Neither calculated nor measured, every value below is a machine-learned model's estimate of what the named method would find. Some random noise has been added.

We report the ML-HSE06 complex binding energy (neutral pair from neutral constituents, energy released on pairing) for the tantalum-ruthenium pair (Taᵢ–Ruᵢ) in 4H-silicon carbide as 2.67 eV.
The table lists the ML-HSE06 E_b (neutral pair from neutral constituents, positive means attraction) for interstitial C next to interstitial Li in monoclinic ZrO2 (P21/c) as about 1.99 eV.
Within ML-HSE06, the binding energy (positive if they attract) (between neutral defects) for Ni$_{\mathrm{W}}$–As$_{\mathrm{S}}$ in 2H-tungsten disulfide comes to 0.8 eV.
Next is Bi on Al's site next to Sn on Al's site in theta-Al2O3 (C2/m), where ML-HSE06 puts the binding energy (neutral pair from neutral constituents, positive means attraction) at 1.5 eV.
The entry for the Cl–Sn complex (Cl(i)–Sn(Mo)) in molybdenite (MoS2) (P63/mmc) records the ML-HSE06 binding energy of the complex (neutral defects, positive if bound) as 0.4 eV.
Within ML-HSE06, the pairing energy (neutral defects, energy cost of separating the pair) for a defect pair of a vacant Si site and an Y substitutional on Si (Va_Si–Y_Si) in alpha-quartz O2Si (P3_221) comes to 3.3 eV.
System: a pair made of molybdenum at an interstitial site and a sulfur-on-oxygen substitution (Mo_i–S_O) in C-type scandia; functional: ML-HSE06; Eb (positive = bound) for neutral pair from neutral constituents: about 0.3 eV.
We consider a nearest-neighbor Au_Ga–In_Ga pair in wurtzite gallium nitride, for which the ML-HSE06 E_bind (neutral defects, positive = bound) is 0.5 eV.
For a defect pair of S-site Te and a Cl interstitial in 2H-MoS2 (P6_3/mmc, No. 194), we find the ML-HSE06 association energy (neutral defects, positive if bound) to be 0.14 eV.
